{"compound": "C20H32Cl2BiN4O12", "space_group": "P-1", "method": "ML-r2SCAN+rVV10", "heat of formation [eV atom⁻¹]": -0.41}